Estimates, from a fitted model

For each compound: ML-estimated shear modulus [GPa]; ML-estimated atomic volume [Å³]; ML-estimated bulk modulus [gigapascals]; ML-estimated Debye temperature Θ_D [K]
Cd2Ge [Fm-3m] 25.5 22.8 59 230
CaMgSn2O6 82 11.83 150 524
Ga2F 23.0 16.66 48 264
KMn0.75Zn0.25F3 32.1 14.50 68 405
As2S7Ti 12.7 22.8 18 234
SrORu2Bi2 39.7 21.0 80 200
Sr0.92Ga0.08Hg0.89F4 20.0 14.82 71 236
In0.2Ga0.8 17.8 20.6 53 205
CsC8I3N6 [Pm-3m] 5.8 23.4 10 149
Sn2Ni7 69 12.63 180 363
Fe2Gd2SrO7 73 12.50 160 440
LaLiSe2O6 24.3 14.56 51 310
SrRb4SO6 15.7 19.27 37 242
Ta2Mg3S7 37.3 18.94 72 317
B2InSc5 56 18.53 90 417
Mo5GeB2 139 12.71 270 484
Ga0.75Pt0.25 44.4 16.81 120 279
Sr2Sc4As2Os 36.0 23.7 65 274
Cr2Ir 120 12.83 260 429
Si3Sn 47.3 23.0 79 411
Al2Ti15Ge2C10 135 12.23 170 735
Co4Sr3Ge4 38.3 19.78 68 292
MnSc2 30.4 20.3 66 317
Ca0.06Sr0.94Co1.96As2 37.9 18.36 64 265